Machine-learning estimates, not calculations

## tetragonal ZrSiSe(001) grown on SiO2(001) (P41212)
ML-r²SCAN+rVV10 results
remark: this method failed a lab check: work of separation
interface separation energy: 0.98 J/m²

## monoclinic MgGeO3(110) grown on monoclinic HfO2(111)
ML-r²SCAN+rVV10 results
interface separation energy: 1.24 J/m²

## fcc Al(111) grown on monoclinic Pt3Si(110)
ML-r²SCAN+rVV10 results
interface separation energy: 3.72 J/m²

## P63/mmc TiSe(10-10) on Aea2 Si2CN4(100)
ML-r²SCAN+rVV10 results
remark: this method failed a lab check: work of separation
interface separation energy: 1.2 J/m²

## Fm-3m Pd(111) on Pm-3n V3Ge(110)
ML-r²SCAN+rVV10 results
interface separation energy: 5.14 J/m²

## rock-salt LiI(110) grown on stannite Cu2CdGeTe4(110)
ML-r²SCAN+rVV10 results
interface separation energy: 0.45 J/m²

## P6/mmm MgB2(10-11) on P-62m Pd2Si(11-21)
ML-r²SCAN+rVV10 results
interface separation energy: 2.41 J/m²

## P-3m1 Ag2F(01-11) on F-43m AlSb(110)
ML-r²SCAN+rVV10 results
remark: this method failed a lab check: work of separation
interface separation energy: 1.77 J/m²

## orthorhombic Sc2S3(001) grown on half-Heusler HoNiSb(110)
ML-r²SCAN+rVV10 results
interface separation energy: 1.18 J/m²

## cubic TiW(110) [bcc (110)] grown on orthorhombic La2TiO5(001)
ML-r²SCAN+rVV10 results
remark: this method failed a lab check: work of separation
interface separation energy: 2.33 J/m²

## I4/mmm NbPd3(101) on P6/mmm VB2(10-12)
ML-r²SCAN+rVV10 results
interface separation energy: 4.53 J/m²

## cubic perovskite-structured SrVO3(110)–Zr(0001) interface
ML-r²SCAN+rVV10 results
remark: this method has passed no lab check, and failed one on pairs that react
work of interfacial separation per unit area: 3.1 J/m²

## wolframite-structured ZnWO4(010)–Li(110) interface
ML-r²SCAN+rVV10 results
remark: this method failed a lab check: a work of adhesion's change between two substrates
work of interfacial separation per unit area: 1.81 J/m²

## cubic GaSb(110) grown on cubic ZnS(110)
ML-r²SCAN+rVV10 results
interface separation energy: 0.37 J/m²

## hexagonal Nb2GaC(0001) grown on MAX-phase Ti2AlN(0001)
ML-r²SCAN+rVV10 results
interface separation energy: 5.96 J/m²

## I4/mcm TiSb2(101) on P63/mmc Ta2AlC(0001)
ML-r²SCAN+rVV10 results
interface separation energy: 3.54 J/m²

## P6/mmm LaGa2(10-11) on P-3m1 Ti2O(0001)
ML-r²SCAN+rVV10 results
interface separation energy: 2.87 J/m²

## orthorhombic Pt2Ge3(100) grown on orthorhombic W2C(101)
ML-r²SCAN+rVV10 results
interface separation energy: 4.1 J/m²

## I4/mcm Nb5Si3(100) on Fd-3m ScNi2(110)
ML-r²SCAN+rVV10 results
interface separation energy: 4.32 J/m²

## zinc-blende ZnTe(111)A grown on rhombohedral Cs2O(0001)
ML-r²SCAN+rVV10 results
interface separation energy: 0.29 J/m²

## P4/mmm NbRu(111) on Pm-3m SrTl(110)
ML-r²SCAN+rVV10 results
interface separation energy: 2.56 J/m²

## P-421c Pd4Se(100) on Fd-3m TiW(111) [bcc (111)]
ML-r²SCAN+rVV10 results
interface separation energy: 5.53 J/m²

## cubic NaBr(100) grown on cubic RbCaF3(100)
ML-r²SCAN+rVV10 results
interface separation energy: 0.38 J/m²

## Pm-3m Ba3SnO(111) on P63/mmc TaS2(0001)
ML-r²SCAN+rVV10 results
interface separation energy: 1.86 J/m²